Formula & Symmetry & System & Method & Remark & Result \\
\hline
trigonal silica (01$\bar{1}$1) with a trigonal AgScSe$_2$ (10$\bar{1}$0) overlayer & - & - & ML-r²SCAN+rVV10 & this method failed a lab check & ideal work of separation 1.30 J/m2 \\
intermetallic ScGa$_6$ & No. 125 & Sc–Ga antisite pair, charge: 0 & ML-DFT-r2SCAN & - & ΔE for site exchange of a nearby atom pair 1.87 eV \\
amorphous Si0.7P0.3O2.15 on monolayer WSe2 & - & - & ML-r²SCAN with hybrid band edges & a learned potential made the glass; this method failed a lab check & conduction band step from WSe$_2$ to Si$_{0.7}$P$_{0.3}$O$_{2.15}$ 2.14 eV \\
intermetallic Ga$_4$Bi$_3$ & No. 139 & - & ML-DFT-r2SCAN & - & modulus of elasticity in shear 11.5 GPa \\
Al$_6$Pt$_4$Si$_7$Tc$_2$ (001) & No. 74 & - & ML-DFT-r2SCAN & - & electron work function 4.64 eV \\
1L tungsten disulfide–a-Al$_{0.7}$La$_{0.3}$O$_{1.5}$ interface & - & - & ML-r²SCAN with hybrid band edges & a learned potential made the glass; this method failed a lab check & conduction band step from WS$_2$ to Al$_{0.7}$La$_{0.3}$O$_{1.5}$ 2.66 eV \\
intermetallic MnAu$_5$ (111) & No. 65 & - & ML-DFT-r2SCAN & - & surface formation energy 1.08 J/m2 \\
1L tin disulfide in contact with platinum (111) & - & - & ML-r²SCAN+rVV10 with HSE06 band edges & this method failed a lab check & Schottky barrier height for electrons 0.33 eV \\
CrDy$_2$O$_8$Te & No. 65 & - & ML-DFT-r2SCAN & without LO-TO splitting & highest phonon wavenumber at q = 0 (without LO–TO splitting) 777 1/cm \\
intermetallic Fe$_2$Pt & No. 141 & - & ML-DFT-r2SCAN & - & average linear thermal expansivity at T = 300 K 10.8 ppm/K \\
La$_{0.52}$In$_{0.27}$Ga$_{0.13}$Sn$_{0.08}$ glass & - & - & ML-r²SCAN+rVV10 & a learned potential made the glass & per-atom formation energy -0.43 eV atom⁻¹ \\
NiO$_{14}$P$_2$Ti$_4$ & No. 6 & - & ML-r²SCAN and HSE06 & - & ε(0) 16.9 \\